Estimates for ideal, clean interfaces

Calculations on the Pnma Cr<sub>3</sub>C<sub>2</sub>(001)/P6<sub>3</sub>/mmc Ho(10-10) interface with ML-predicted r2SCAN+rVV10 yield a work of separation W<sub>sep</sub> of 3.68 J/m^2.
With ML-predicted r2SCAN+rVV10, we obtain for the Pnma YCuS<sub>2</sub>(100)/Pmn2<sub>1</sub> AgCu<sub>2</sub>PS<sub>4</sub>(010) interface a work of separation W<sub>sep</sub> of 0.65 J/m^2.
With ML-predicted r2SCAN+rVV10, we obtain for the P6<sub>4</sub>22 TaSi<sub>2</sub>(10-11)/P6<sub>3</sub>/mmc Cd(10-11) interface a work of separation W<sub>sep</sub> of 1.84 J/m^2.
With ML-predicted r2SCAN+rVV10, we obtain for the Fm-3m Ni(111)/I4/mcm CuAl<sub>2</sub>(101) interface a work of separation W<sub>sep</sub> of 3.63 J/m^2.
With ML-predicted r2SCAN+rVV10, we obtain for Sr-terminated SrHfO<sub>3</sub>(010) (orthorhombic perovskite structure) with a CoAl(110) overlayer (remark: this method failed a lab check: a work of adhesion's change between two substrates) a work of separation W<sub>sep</sub> of 0.95 J/m^2.
With ML-predicted r2SCAN+rVV10, we obtain for the P6<sub>3</sub>/mmc TiSe(10-10)/Cmc2<sub>1</sub> BaMgF<sub>4</sub>(010) interface (remark: this method failed a lab check: work of separation) a work of separation W<sub>sep</sub> of 0.26 J/m^2.
Calculations on the P6<sub>2</sub>22 TaGe<sub>2</sub>(10-10)/P6<sub>3</sub>/mmc Hf(0001) interface with ML-predicted r2SCAN+rVV10 yield a work of separation W<sub>sep</sub> of 3.86 J/m^2.
With ML-predicted r2SCAN+rVV10, we obtain for the P4/nmm ZrSiS(001)/Fm-3m RbCl(110) interface (remark: this method failed a lab check: work of separation) a work of separation W<sub>sep</sub> of 0.24 J/m^2.
With ML-predicted r2SCAN+rVV10, we obtain for the Im-3m V(100)/P2<sub>1</sub>/m HfSe<sub>3</sub>(10-1) interface (remark: this method failed a lab check: work of separation) a work of separation W<sub>sep</sub> of 3.55 J/m^2.
With ML-predicted r2SCAN+rVV10, we obtain for the P4/mmm TaRu(101)/C2/c GdNbO<sub>4</sub>(22-1) interface (remark: this method failed a lab check: work of separation) a work of separation W<sub>sep</sub> of 2.21 J/m^2.
With ML-predicted r2SCAN+rVV10, we obtain for I41/a BaAu2O4(110) on P21 Te2O5(001) a work of separation W<sub>sep</sub> of 1.13 J/m^2.
Calculations on the Pm-3n V<sub>3</sub>Si(111)/Fm-3m ThO<sub>2</sub>(111) interface with ML-predicted r2SCAN+rVV10 (remark: this method failed a lab check: work of separation) yield a work of separation W<sub>sep</sub> of 2.33 J/m^2.